compound & space group & theory & CBM effective mass [m_0] \\
\hline
MnCa2F8 & I-42m & ML-r2SCAN+U & 8.3 \\
Bi4IrO9 & R3 & ML-r2SCAN meta-GGA & 2.49 \\
Li2Eu2P4Se9 & P3 & ML-r2SCAN+rVV10 & 1.15 \\
Sc2W3O12 & P42/nbc & ML-r2SCAN meta-GGA & 1.62 \\
Ho2TiO5 & P21/c & ML-r2SCAN meta-GGA & 5.2 \\
GaS2 & P21 & ML-r2SCAN+rVV10 & 0.60 \\
V2W4O17 & P2/m & ML-r2SCAN meta-GGA & 0.70 \\
CaAg2MgF6 & P21/c & ML-r2SCAN meta-GGA & 0.55 \\
ordered AlTeBr0.5I0.5 & Cm & ML-r2SCAN+rVV10 & 0.43 \\
CsPbCoCl5 & C2/c & ML-r2SCAN+U+rVV10 & 14.8 \\
BaMg2Si2O7 & C2/c & ML-r2SCAN meta-GGA & 0.45 \\
Fr2NaScI6 & Pmmm & ML-r2SCAN+rVV10 & 3.1 \\
C12H13N3P & P-1 & ML-r2SCAN+rVV10 & 5.3 \\
SrCa2I6 & C2/m & ML-r2SCAN+rVV10 & 0.73 \\
Cs2KCrCl6 & Fm-3m & ML-r2SCAN+U+rVV10 & 3.0 \\
C16H14N6O & P-1 & ML-r2SCAN+rVV10 & 6.9 \\